compound  method  remark  hole barrier [eV]
PdPb2 on CdTe (001)  ML-r²SCAN with HSE06 band edges  this method failed a lab check  0.91
RhSi on ZnO (10-10)  ML-r²SCAN with HSE06 band edges  this method failed a lab check  2.60
ErAs on SiGe (110)  ML-r²SCAN with HSE06 band edges  this method failed a lab check; 4f levels left out  0.39
CaAu5 on 4H-SiC(000-1)  ML-r²SCAN with HSE06 band edges  this method failed a lab check  1.80
ScSb on AlN (0001)  ML-r²SCAN with HSE06 band edges  this method failed a lab check  3.22
Ti3Ga on AlN (0001)  ML-r²SCAN with HSE06 band edges  this method failed a lab check  3.02
Ti3Au on ZnO (000-1)  ML-r²SCAN with HSE06 band edges  this method failed a lab check  2.59
Nb3Se4 on GaN (0001)  ML-r²SCAN with HSE06 band edges  this method failed a lab check  2.96